Formula & Symmetry & Case & Method & Remark & Result \\
\hline
Hg$_{0.125}$Mg$_{0.875}$S/Al$_{0.25}$Ga$_{0.75}$As$_{0.3125}$P$_{0.6875}$ heterojunction, strained to AlAs$_{0.9375}$P$_{0.0625}$ (001) & - & - & ML-HSE06 + spin-orbit coupling & this method failed a lab check & hole barrier from the first layer into the second -1.77 eV \\
In$_{0.375}$Al$_{0.5625}$Ga$_{0.0625}$P/AlAs$_{0.375}$P$_{0.625}$ heterojunction, strained to In$_{0.125}$Ga$_{0.875}$As (001) & - & - & ML-HSE06 + spin-orbit coupling & this method failed a lab check & hole barrier from the first layer into the second -0.03 eV \\
monoclinic Ag$_{2}$CaI$_{4}$ & C2/m, No. 12 & (100) facet & ML-r²SCAN+rVV10 & - & surface energy 0.15 J/m² \\
triclinic V$_{5}$BH$_{15}$C$_{14}$N$_{7}$O$_{10}$ & P$\bar{1}$, No. 2 & - & ML-hybrid DFT (HSE06) & - & estimated band gap 2.41 eV \\